ML-r2SCAN predicts that PtLu6Ge2O9 (Fm-3m) has a frequency of the most intense IR-active phonon of 390 1/cm.
ML-r²SCAN and HSE06 predicts that Cu2BaO3 (Pmmn) has a frequency of the most intense IR-active phonon of 481 1/cm.
ML-r²SCAN and HSE06 gives RaSm2PdO5 (Pca21) a frequency of the most intense IR-active phonon of 492 1/cm.
ML-r2SCAN gives Au$_4$SrBaF$_{16}$ (I422, no. 97) a frequency of the most intense IR-active phonon of 584 1/cm.
ML-r²SCAN+U and HSE06 gives Bi$_2$CuCaSr$_2$F$_{14}$ (C2/c, no. 15) a frequency of the most intense IR-active phonon of 308 1/cm.
ML-r2SCAN predicts that SrSO$_4$ (Pnma, no. 62) has a frequency of the most intense IR-active phonon of 1098 1/cm.
ML-r²SCAN+rVV10 and r²SCAN gives BaAl$_2$CuTe$_6$Au$_3$ (I-4, no. 82) a frequency of the most intense IR-active phonon of 314 1/cm.
ML-r2SCAN predicts that ZrCaF$_6$ (Fm-3m, no. 225) has a frequency of the most intense IR-active phonon of 516 1/cm.
ML-r2SCAN predicts that AgCdZn$_2$B$_2$O$_6$F (P-31c, no. 163) has a frequency of the most intense IR-active phonon of 1244 1/cm.
ML-r2SCAN predicts that scotlandite (PbSO$_3$) has a frequency of the most intense IR-active phonon of 841 1/cm.
ML-r2SCAN gives Cs2MgZn2Te4 (Ibam) a frequency of the most intense IR-active phonon of 207 1/cm.
ML-r2SCAN predicts that Sc$_2$SrO$_4$ (Pm, no. 6) has a frequency of the most intense IR-active phonon of 284 1/cm.